Estimated by a model fitted to DFT

Q: What does ML-estimated r2SCAN+rVV10 give for NdHg(111)/CoAl(100)?
A: The separation work is 3.7 J/m2.